Estimates, from a fitted model

Columns: ML-estimated hardness H [HV]; ML-estimated highest zone-centre phonon frequency [cm⁻¹]; ML-estimated mean atomic volume [Å³]
PtFeCoGe = 357 236 13.1
Im$\bar{3}$m Ta$_{0.97}$Re$_{0.03}$ = 184 185 18.0
BaGa2GeO6 = 881 863 13.5
V$_{10}$Se$_{19}$ = 203 315 19.8
TaVC$_2$ = 3268 719 10.1
P6$_3$mc InO$_{0.05}$N$_{0.95}$ = 834 622 15.2
Fd-3m HgTb2 = 164 116 27
NbAu = 290 193 17.2
IrRh3C = 472 494 12.4
Cs3Sn0.65Si0.35Se3 = 102 355 39
Pmmn CuGe = 407 245 15.0
Ni$_{0.95}$Si$_{0.05}$O = 693 540 9.2
Zr3Ge = 845 244 21
Ta$_{0.75}$Nb$_{0.25}$N$_{0.93}$ = 2488 644 10.8
BaBiSr$_2$S$_6$ = 217 364 27
Y0.6La1.4Ni1.67O = 534 384 19.0